Values estimated by a neural network for real and hypothetical materials (not first-principles results):

We ran ML-r²SCAN+rVV10 on ZrCaCl6 (space group C2/m, no. 12) and found that its predicted energy band gap is 3.70 eV.

When AgPtZrMg (space group F-43m, no. 216) is calculated with ML-r2SCAN, the predicted energy band gap is 0.00 eV.

When BaAg2Pd4Al (space group R-3m) is calculated with ML-r2SCAN, the predicted energy band gap is 0.00 eV.

We ran ML-r2SCAN on Rb3BiV2O8 (space group P-3m1) and found that its predicted energy band gap is 3.62 eV.

When Cu7Zn4Ra2O13 (space group P3, no. 143) is calculated with ML-r2SCAN, the predicted energy band gap is 0.37 eV.

We ran ML-r²SCAN+rVV10 on Zn6Y3AsPN3 (space group Pm, no. 6) and found that its predicted energy band gap is 0.00 eV.

When Bi3Hg3AgSb2As4 (space group P-4, no. 81) is calculated with ML-r²SCAN+rVV10, the predicted energy band gap is 0.00 eV.

When Mo2O3(PO4)2 (space group P-1) is calculated with ML-r2SCAN, the predicted energy band gap is 2.69 eV.